Machine-learning estimates, not calculations

[ML-r²SCAN+rVV10] NbIr(101) on a PtGe(011) substrate: work of separation = 2.94 J/m²
[ML-r²SCAN+rVV10] MnF2(100) on a SrMg2Bi2(0001) substrate: work of separation = 0.83 J/m²
[ML-r²SCAN+rVV10] P6/mmm SrPd5(0001) on Fm-3m Ir2P(110): work of separation = 3.46 J/m²
[ML-r²SCAN+rVV10] CuBS2(101) on a monoclinic HfZrO4(001) [ferroelectric hafnia (100)] substrate: work of separation = 0.91 J/m²